At the ML-r2SCAN meta-GGA level, Cu2InGaS4 (#121) shows a hole mass (in the ab plane) of 0.91 m_e.

According to ML-r2SCAN meta-GGA, LaTaCuSi (#2) has a daylight through a 10 nm film of 26.8 %.

According to ML-r2SCAN meta-GGA, Sc3HfInSi7 (#157) has a reflectance (650 nm) of 56.3 %.

At the ML-r²SCAN+U level, Ca5Ni2P2Au2O15 (Pmmm) (at 300 K) shows a lattice thermal conductivity in 100 nm grains of 1.73 W/(m K).